ML-r2SCAN predicts that AgLi3Ba4 [P4/mmm] has an imaginary part of the dielectric function at 633 nm of 4.9. ML-r2SCAN predicts that Ga2InNb3 [P4/mmm] has an imaginary part of the dielectric function at 633 nm of 18.4. ML-r2SCAN predicts that CuCoIn2Sc8O4 [Cm] has an imaginary part of the dielectric function at 633 nm of 15.7. ML-r2SCAN gives Ga2Zr2Mg [P4/mbm] an imaginary part of the dielectric function at 633 nm of 21.4. ML-r2SCAN gives RhBa [P6_3/mmc] an imaginary part of the dielectric function at 633 nm of 13.3. ML-r2SCAN gives HfMg2InPd4 [Amm2] an imaginary part of the dielectric function at 633 nm of 12.1. ML-r2SCAN gives Mg4Pt3IrSc2 [P-4m2] an imaginary part of the dielectric function at 633 nm of 17.6. ML-r2SCAN predicts that Ba4AgCo2 [Fd-3m] has an imaginary part of the dielectric function at 633 nm of 13.7. ML-r2SCAN predicts that Au2Ni2Sr [C2/m] has an imaginary part of the dielectric function at 633 nm of 17.0. ML-r2SCAN gives CoHfSi4 [Pbam] an imaginary part of the dielectric function at 633 nm of 22.9. ML-r2SCAN predicts that Zr3RhAl3Cu2 [P-62m] has an imaginary part of the dielectric function at 633 nm of 21.2. ML-r2SCAN predicts that Sr3YbInSiPd [P2] has an imaginary part of the dielectric function at 633 nm of 13.2. ML-r2SCAN gives Ti2MoS4 [C2/m] an imaginary part of the dielectric function at 633 nm of 11.1. ML-r2SCAN predicts that In2Ni4YLa [P-6m2] has an imaginary part of the dielectric function at 633 nm of 15.4. ML-r2SCAN gives In2AlY [I4/mmm] an imaginary part of the dielectric function at 633 nm of 35.6. ML-r2SCAN+rVV10 predicts that BiIn3Te [P2_1/m] has an imaginary part of the dielectric function at 633 nm of 32.6.